Estimates, from a fitted model

ML-estimated resistivity [microhm-centimetres]
PrGe₂Os₂ is 58
Pt$_{0.9}$Ru$_{0.1}$RhO$_2$ is 16
YScRh$_2$ (#225) is 9
CaGa$_2$Li is 41
LaCrAsS is 1400
CCo$_3$Ni is 56
Na$_{1.7}$Ag$_{0.1}$Mo$_6$Se$_6$ is 120
Co$_{0.65}$As$_{0.6}$Ge is 69